ML estimates for materials that may not exist:

Within ML-HSE06 + spin-orbit coupling, In0.9375Ga0.0625As/In0.8125Al0.1875As on InAs(001) (remark: this method failed a lab check) is found to have an electron barrier from the first layer into the second of 0.25 eV. the interface of InGaAs (In fraction 0.5625) with In₀.₁₈₇₅Al₀.₇₅Ga₀.₀₆₂₅As₀.₅₆₂₅P₀.₄₃₇₅ on GaAs(001) was studied in ML-HSE06 + spin-orbit coupling (remark: this method failed a lab check), where its electron barrier from the first layer into the second equals 0.53 eV. the interface of Ge with InAlP (In fraction 0.625) on GaAs(001) was studied in ML-HSE06 + spin-orbit coupling (remark: this method failed a lab check), where its electron barrier from the first layer into the second equals 0.28 eV. Within ML-HSE06 + spin-orbit coupling, the interface of GaAsSb (Sb fraction 0.75) with InAsP (P fraction 0.5625) on In₀.₈₇₅Al₀.₁₂₅P(001) (remark: this method failed a lab check) is found to have an electron barrier from the first layer into the second of -0.56 eV.